Task: estimate the ML-HSE06 on a learned potential's paths result for Ba vacancy (Vac$_{Ba}$) diffusion in Ba$_{3}$Y$_{2}$O$_{5}$Se in P4/mmm (ion charge: 2, path: the easiest).
Answer: E$_{m}$ 1.4 eV

Task: estimate the ML-r²SCAN, from the Fermi surface result for V$_{4}$Al in I4/m.
Answer: average plasma frequency ω$_{p}$ 2.9 eV

Q: What does ML-DFT-r2SCAN give for a neutral Si vacancy in NaLiSi in C2/m (Si-rich)?
A: The formation energy is 1.2 eV.

Task: estimate the ML-HSE06+SOC result for In0.125Ga0.875As0.1875Sb0.8125/AlSb on InAs0.75Sb0.25(001) (remark: this method failed a lab check).
Answer: E$_{c}$(AlSb) - E$_{c}$(In$_{0.125}$Ga$_{0.875}$As$_{0.1875}$Sb$_{0.8125}$) 0.8 eV